ML-r2SCAN+rVV10 with HSE06 band edges gives the Al(110)/NaBiO3(0001) contact (remark: this method failed a lab check) an electron barrier of -0.77 eV. ML-r2SCAN+rVV10 with HSE06 band edges predicts that the RuO2(101)/Mg3BN3(10-10) contact (remark: this method failed a lab check) has an electron barrier of 1.67 eV. ML-r2SCAN+rVV10 with HSE06 band edges predicts that the Ir(110)/Ag2BaSnS4(010) contact (remark: this method failed a lab check) has an electron barrier of 1.22 eV. ML-r2SCAN+rVV10 with HSE06 band edges gives the Co2MnSn(110)/ZrOS(110) contact (remark: this method failed a lab check) an electron barrier of 0.96 eV. ML-r2SCAN+rVV10 with HSE06 band edges predicts that the hexagonal YSi2(11-20)/GdGaO3(110) contact (remark: this method failed a lab check; 4f levels left out) has an electron barrier of 1.84 eV. ML-r2SCAN+rVV10 with HSE06 band edges predicts that the MgPd(110)/BeTe(100) contact, coincidence cell 2 (remark: this method failed a lab check) has an electron barrier of 1.68 eV. ML-r2SCAN+rVV10 with HSE06 band edges predicts that the In(001)/AlF3(10-14) contact (remark: this method failed a lab check) has an electron barrier of 1.56 eV. ML-r2SCAN+rVV10 with HSE06 band edges gives the TaN(11-20) [P-62m]/ScAl3N4(010) [wurtzite (11-20)] contact (remark: this method failed a lab check) an electron barrier of 2.91 eV. ML-r2SCAN+rVV10 with HSE06 band edges predicts that I4/m Ti5Te4(110) on P-3m1 CaMg2As2(10-11) (remark: this method failed a lab check) has an electron barrier of 1.10 eV. ML-r2SCAN+rVV10 with HSE06 band edges gives the YSe(100)/SiSe2(010) contact (remark: this method failed a lab check) an electron barrier of 0.41 eV. ML-r2SCAN+rVV10 with HSE06 band edges predicts that the ErMg(100)/hexagonal GaN(10-10) contact, coincidence cell 2 (remark: this method failed a lab check; 4f levels left out) has an electron barrier of 0.80 eV. ML-r2SCAN+rVV10 with HSE06 band edges predicts that the TaIr3(111)/Ca2Ge(011) contact (remark: this method failed a lab check) has an electron barrier of 0.49 eV. ML-r2SCAN+rVV10 with HSE06 band edges gives the YZn(100)/SiO2(101) [P4_12_12] contact (remark: this method failed a lab check) an electron barrier of 2.03 eV. ML-r2SCAN+rVV10 with HSE06 band edges predicts that the Co2FeSi(100)/monoclinic HfZrO4(001) [ferroelectric hafnia (100)] contact (remark: this method failed a lab check) has an electron barrier of 1.66 eV. ML-r2SCAN+rVV10 with HSE06 band edges predicts that the Ti3AlC(100)/LaAsTe(101) contact (remark: this method failed a lab check) has an electron barrier of 0.07 eV. ML-r2SCAN+rVV10 with HSE06 band edges gives the Al(100)/TaON(11-1) contact (remark: this method failed a lab check) an electron barrier of 0.30 eV. ML-r2SCAN+rVV10 with HSE06 band edges gives I4/mmm WSi2(001) on R-3m YOF(0001) (remark: this method failed a lab check) an electron barrier of 2.51 eV. ML-r2SCAN+rVV10 with HSE06 band edges gives the YSe(100)/Ag2BaSnSe4(010) contact (remark: this method failed a lab check) an electron barrier of 0.25 eV. ML-r2SCAN+rVV10 with HSE06 band edges predicts that the Ag(111)/ZrSe3(001) contact (remark: this method failed a lab check) has an electron barrier of 0.21 eV. ML-r2SCAN+rVV10 with HSE06 band edges gives I41/amd Mo2N(101) on F-43m InAs(110), fit 2 (remark: this method failed a lab check) an electron barrier of -0.29 eV. ML-r2SCAN+rVV10 with HSE06 band edges gives the Au(111)/ZnAl2Te4(100) contact (remark: this method failed a lab check) an electron barrier of 1.33 eV. ML-r2SCAN+rVV10 with HSE06 band edges gives the IrO2(100)/BP(100) contact (remark: this method failed a lab check) an electron barrier of 1.45 eV. ML-r2SCAN+rVV10 with HSE06 band edges gives the V3B4(001)/Mg3P2(100) contact (remark: this method failed a lab check) an electron barrier of 0.48 eV. ML-r2SCAN+rVV10 with HSE06 band edges gives Pnma HfSi(210) on I-42d MgGeP2(001), fit 3 (remark: this method failed a lab check) an electron barrier of 1.18 eV.